Values estimated by a neural network for known or invented materials:

copper containing dissolved bromine at 700 kelvin / ML-r²SCAN / segregation free energy at grain boundaries (ΔF_seg): -1.12 eV
copper containing dissolved hydrogen at 900 kelvin / ML-r²SCAN / segregation free energy at grain boundaries (ΔF_seg): -0.19 eV
La in Ag at 650 K / ML-r²SCAN / segregation free energy at grain boundaries (ΔF_seg): -0.92 eV
silver containing dissolved bismuth at 550 kelvin / ML-r²SCAN / segregation free energy at grain boundaries (ΔF_seg): -0.33 eV
Ca in Ta at 800 K / ML-r²SCAN / segregation free energy at grain boundaries (ΔF_seg): -1.16 eV
titanium containing dissolved barium at 800 kelvin / ML-r²SCAN / segregation free energy at grain boundaries (ΔF_seg): -0.59 eV
Be in Au at 500 K / ML-r²SCAN / segregation free energy at grain boundaries (ΔF_seg): -0.52 eV
tantalum containing dissolved lithium at 500 kelvin / ML-r²SCAN / segregation free energy at grain boundaries (ΔF_seg): -0.89 eV
aluminum containing dissolved fluorine at 450 kelvin / ML-r²SCAN / segregation free energy at grain boundaries (ΔF_seg): -0.78 eV
gold containing dissolved mercury at 700 kelvin / ML-r²SCAN / segregation free energy at grain boundaries (ΔF_seg): -0.26 eV
molybdenum containing dissolved barium at 900 kelvin / ML-r²SCAN / segregation free energy at grain boundaries (ΔF_seg): -2.49 eV
Be in Pt at 900 K / ML-r²SCAN / segregation free energy at grain boundaries (ΔF_seg): -0.36 eV
silver containing dissolved magnesium at 550 kelvin / ML-r²SCAN / segregation free energy at grain boundaries (ΔF_seg): -0.14 eV
cobalt containing dissolved mercury at 550 kelvin / ML-r²SCAN / segregation free energy at grain boundaries (ΔF_seg): -0.72 eV
nickel containing dissolved oxygen at 800 kelvin / ML-r²SCAN / segregation free energy at grain boundaries (ΔF_seg): -1.28 eV
copper containing dissolved barium at 450 kelvin / ML-r²SCAN / segregation free energy at grain boundaries (ΔF_seg): -2.33 eV
N in Al at 550 K / ML-r²SCAN / segregation free energy at grain boundaries (ΔF_seg): -0.36 eV
silver containing dissolved lead at 850 kelvin / ML-r²SCAN / segregation free energy at grain boundaries (ΔF_seg): -0.28 eV
molybdenum containing dissolved palladium at 600 kelvin / ML-r²SCAN / segregation free energy at grain boundaries (ΔF_seg): -1.17 eV
tantalum containing dissolved titanium at 850 kelvin / ML-r²SCAN / segregation free energy at grain boundaries (ΔF_seg): -0.40 eV
aluminum containing dissolved hydrogen at 400 kelvin / ML-r²SCAN / segregation free energy at grain boundaries (ΔF_seg): -0.23 eV
Tl in Mo at 650 K / ML-r²SCAN / segregation free energy at grain boundaries (ΔF_seg): -1.35 eV
cobalt containing dissolved tin at 600 kelvin / ML-r²SCAN / segregation free energy at grain boundaries (ΔF_seg): -0.65 eV
Se dissolved in Co (hcp) at 850 K / ML-r²SCAN / segregation free energy at grain boundaries (ΔF_seg): -0.69 eV
rhodium containing dissolved titanium at 550 kelvin / ML-r²SCAN / segregation free energy at grain boundaries (ΔF_seg): -0.16 eV
copper containing dissolved bismuth at 850 kelvin / ML-r²SCAN / segregation free energy at grain boundaries (ΔF_seg): -1.01 eV
Bi in Cu at 500 K / ML-r²SCAN / segregation free energy at grain boundaries (ΔF_seg): -1.04 eV
nickel containing dissolved molybdenum at 800 kelvin / ML-r²SCAN / segregation free energy at grain boundaries (ΔF_seg): -0.28 eV
palladium containing dissolved cadmium at 600 kelvin / ML-r²SCAN / segregation free energy at grain boundaries (ΔF_seg): -0.15 eV
nickel containing dissolved nitrogen at 500 kelvin / ML-r²SCAN / segregation free energy at grain boundaries (ΔF_seg): -0.89 eV
C in Ru at 700 K / ML-r²SCAN / segregation free energy at grain boundaries (ΔF_seg): -1.06 eV
Ti in Cu at 800 K / ML-r²SCAN / segregation free energy at grain boundaries (ΔF_seg): -0.42 eV